Task: estimate the ML model of a dielectric-dependent hybrid+SOC result for CaSnO3/SrHf0.25Sn0.75O3 on Ba0.5Sr0.5TiO3(001) (remark: this method failed a lab check).
Answer: hole barrier from the first layer into the second -0.09 eV

Q: What does ML-r2SCAN give for a dilute Hf solute in Ti (space group P63/mmc)?
A: The heat of solution from its element is 0.19 eV.

Q: What does ML-r²SCAN, quasi-harmonic to first order give for intermetallic WPdAl (space group Pnma)?
A: The mean linear thermal expansion at 300 K by r2SCAN is 8.1 10⁻⁶/K.

Task: estimate the ML-r²SCAN+rVV10 with HSE06 band edges result for the Tl (0001)/1L-ZrSe<sub>3</sub> contact (remark: this method failed a lab check).
Answer: electron barrier 0.39 eV

Task: estimate the ML-r²SCAN+rVV10 result for ZrZnTeO<sub>3</sub> (space group Cc).
Answer: mean lattice thermal conductivity with one isotope of each element at 300 K by the Boltzmann equation in r2SCAN 3.6 W/(m K)

Task: estimate the ML-r2SCAN result for an isolated As solute atom in Ag.
Answer: heat of solution from its element 0.39 eV

Q: What does ML-HSE06 give for Ba7CuRu16O48 (space group Cm)?
A: The electronic permittivity is 6.27.

Task: estimate the ML-r2SCAN result for Sr<sub>2</sub>GeO<sub>4</sub> (space group Pna2<sub>1</sub>).
Answer: static permittivity 12.0

Task: estimate the ML-r²SCAN+rVV10 with HSE06 band edges result for a film of orthorhombic Bi<sub>2</sub>GeO<sub>5</sub> (100) on cubic Li<sub>2</sub>AgSb (110).
Answer: valence offset (film less substrate) -3.64 eV

Q: What does ML-r²SCAN+rVV10 give for the 1T-TaSe<sub>2</sub>/1L-SnS<sub>2</sub> contact?
A: The unrelaxed work of separation is 0.24 J/m².

Task: estimate the ML model of a dielectric-dependent hybrid+SOC result for the β-(In<sub>x</sub>Ga<sub>1−x</sub>)<sub>2</sub>O<sub>3</sub> (x = 0.25)/β-(Al<sub>x</sub>Ga<sub>1−x</sub>)<sub>2</sub>O<sub>3</sub> (x = 0.25) interface (substrate: β-Al<sub>0.5</sub>In<sub>0.25</sub>Ga<sub>1.25</sub>O<sub>3</sub>(−201)) (remark: this method failed a lab check).
Answer: electron barrier from the first layer into the second 0.45 eV

Task: estimate the ML-r²SCAN+U and HSE06 result for beta-ZnMoO<sub>4</sub>.
Answer: static permittivity 19.1

Task: estimate the ML-r2SCAN result for MoNb on amorphous HfO2 (remark: a learned potential made the glass).
Answer: unrelaxed work of separation 2.83 J/m²

Q: What does ML-r2SCAN give for YZrZn17 (space group R3m)?
A: The bulk modulus is 101 GPa.

Task: estimate the ML-r2SCAN result for the (01-15) surface of BaSc<sub>6</sub>TeRh<sub>2</sub> (space group R-3m).
Answer: surface energy 0.83 J/m2

Q: What does ML-HSE06+SOC give for the In<sub>0.625</sub>Al<sub>0.25</sub>Ga<sub>0.125</sub>As/In<sub>x</sub>Al<sub>1−x</sub>P (x = 0.6875) interface (substrate: InP(001)) (remark: this method failed a lab check)?
A: The electron barrier from the first layer into the second is 0.52 eV.

Q: What does an ML model of a dielectric-dependent hybrid+SOC give for the β-Al<sub>0.25</sub>In<sub>0.25</sub>Ga<sub>1.5</sub>O<sub>3</sub>/β-(Al<sub>x</sub>Ga<sub>1−x</sub>)<sub>2</sub>O<sub>3</sub> (x = 0.625) interface (substrate: β-AlIn<sub>0.25</sub>Ga<sub>0.75</sub>O<sub>3</sub>(001)) (remark: this method failed a lab check)?
A: The hole barrier from the first layer into the second is 0.22 eV.

Q: What does ML-r²SCAN+rVV10 give for the MoN (10−11)/Mg (0001) interface (remark: this method failed a lab check)?
A: The work of separation is 2.41 J/m².

Q: What does ML-r2SCAN give for double perovskite Sr<sub>2</sub>GdTaO<sub>6</sub> (remark: without LO-TO splitting)?
A: The top optical phonon is 791 cm-1.

Q: What does ML-r2SCAN give for the (110) surface of rubidium cadmium tin sulfide Rb<sub>2</sub>CdSnS<sub>4</sub> (space group I-42m)?
A: The ionization energy is 3.78 eV.

Q: What does ML-r²SCAN+rVV10 give for the bismuth tantalum oxide BiTa<sub>3</sub>O<sub>9</sub> (space group P2<sub>1</sub>/m)?
A: The shear modulus is 82 GPa.

Task: estimate the ML-r²SCAN+rVV10 with HSE06 band edges result for AlB2-type ThNi<sub>2</sub> (10-11) on top of trigonal MgI<sub>2</sub> (0001) (remark: this method failed a lab check).
Answer: electron barrier 0.39 eV

Q: What does ML-r2SCAN give for H<sub>11</sub>C<sub>12</sub>SN<sub>7</sub> (space group P2<sub>1</sub>) (temperature: 300)?
A: The mean lattice thermal conductivity with one isotope of each element at 300 K by the Boltzmann equation in r2SCAN is 1.12 W/(m K).

Q: What does ML-r²SCAN with HSE06 band edges give for the Rb<sub>i</sub> defect in rubidium sulfide Rb<sub>2</sub>S (space group Fm-3m) (remark: further charges may be stable)?
A: The transition level above valence band (+1/0) is 2.92 eV.

Q: What does ML-r2SCAN give for Ca<sub>4</sub>ZnGe<sub>2</sub>Ru (space group Pm)?
A: The shear modulus is 26.0 GPa.

Q: What does ML-r2SCAN give for amorphous Co70Si12Zr18 (remark: a learned potential made the glass; the modulus is about 15% above a fully relaxed glass's)?
A: The Young's modulus is 147 GPa.

Task: estimate the ML-r²SCAN with hybrid band edges result for a-Mg<sub>0.8</sub>Sc<sub>0.2</sub>O<sub>0.94</sub>N<sub>0.1</sub> on top of 1L-MoS<sub>2</sub> (remark: a learned potential made the glass; this method failed a lab check).
Answer: electron barrier 2.81 eV

Task: estimate the ML-r²SCAN with hybrid band edges result for a-Sm<sub>0.7</sub>Si<sub>0.3</sub>O<sub>1.65</sub> on top of Si (remark: a learned potential made the glass; this method failed a lab check; 4f levels left out).
Answer: electron barrier 2.05 eV

Task: estimate the ML-r2SCAN result for K3NaNb4O12 (space group Im-3m).
Answer: electronic permittivity by r2SCAN 5.55

Q: What does ML-r²SCAN, quasi-harmonic to first order give for the zinc indium sulfide ZnIn<sub>2</sub>S<sub>4</sub> (space group Fd-3m)?
A: The mean linear thermal expansion at 300 K by r2SCAN is 9.3 10⁻⁶/K.

Q: What does ML-r²SCAN with HSE06 band edges give for a film of YAg on Ge (110) (remark: this method failed a lab check)?
A: The electron barrier is 0.51 eV.

Q: What does ML-HSE06 give for the potassium scandium zirconium selenide K<sub>2</sub>Sc<sub>2</sub>ZrSe<sub>6</sub> (space group C2/m)?
A: The predicted band gap is 1.91 eV.